Formula  Space group  Functional  Predicted minimum direct energy gap [eV]
CaZnCrFeF₁₀  P1̄  ML-HSE06  3.98
Fe3CrO6  Ia-3  ML-HSE06  2.93
WTa₂F₈  C2/m  ML-HSE06  1.40
KAlBr₄  Pnma  ML-r²SCAN+rVV10  5.02
SrMo3F20  P-1  ML-r²SCAN+U+rVV10  3.66
BaNb₂O₆  Cc  ML-HSE06  4.32
H2BrN3O10F2  P21  ML-HSE06  5.09
Ba₄BeSb₂Te₂  Pccm  ML-HSE06  1.28